Estimated by a model fitted to DFT

With surrogate r²SCAN+rVV10, we obtain for a film of Lu(10$\bar{1}$1) on ScB$_{2}$(11$\bar{2}$0) a work of separation (WoS) of 3.58 J m⁻².
With surrogate r²SCAN+rVV10, we obtain for a film of β-W(100) on CdBr$_{2}$(0001) [4H polytype] (remark: this method failed a lab check: work of separation) a work of separation (WoS) of 0.63 J m⁻².